crystal	symmetry	functional	predicted band gap [eV]
K3LaNp2Te6	C2/m	ML-hybrid DFT (HSE06)	1.68
PdB2S4O16	P-1	ML-hybrid DFT (HSE06)	3.88
KY2Hf2V3O15	R-3c	ML-hybrid DFT (HSE06)	4.64
Rb2NaScI6	Fm-3m	ML-hybrid DFT (HSE06)	3.32
IrMoSe4	Cm	ML-GW (G₀W₀@HSE06)	1.11
Cs8BaTi2O9	P-1	ML-hybrid DFT (HSE06)	3.66
KCdCa2I8	P1	ML-hybrid DFT (HSE06)	1.40
ZrP2S7	Fddd	ML-G0W0 with spin-orbit coupling	3.08
KTlCdI6	P312	ML-hybrid DFT (HSE06)	1.56
Rh3ScO6	R32	ML-hybrid DFT (HSE06)	2.80
CoGaTaS5	P-1	ML-hybrid DFT (HSE06)	0.61
Na2S2O7	P-1	ML-DD-RSH-CAM	10.72
RbK2PdF5	P4/mbm	ML-hybrid DFT (HSE06)	4.70
CsSr2At5	I4/mcm	ML-hybrid DFT (HSE06)	3.49
BaSn2O5	Cmce	ML-hybrid DFT (HSE06)	3.22
RbKBiF6	P3221	ML-hybrid DFT (HSE06)	1.55